Machine-learning estimates, not calculations

BaMoO<sub>3</sub>(110) (Pm-3m)/Si(110) (Fd-3m) junction by surrogate r2SCAN+rVV10 (remark: this method failed a lab check: work of separation) → W<sub>sep</sub> 2.01 J/m2
Ti<sub>5</sub>Al<sub>2</sub>C<sub>3</sub>(0001) (R-3m)/Sc<sub>5</sub>Ge<sub>3</sub>(0001) (P6<sub>3</sub>/mcm) junction by surrogate r2SCAN+rVV10 → W<sub>sep</sub> 3.41 J/m2
TaN(10-10) (P-6m2)/BiInO<sub>3</sub>(110) (Pna2<sub>1</sub>) junction by surrogate r2SCAN+rVV10 (remark: this method failed a lab check: work of separation) → W<sub>sep</sub> 1.07 J/m2
TiSi(001) covered by La(001) by surrogate r2SCAN+rVV10 (remark: this method has passed no lab check, and failed one on pairs that react) → W<sub>sep</sub> 2.32 J/m2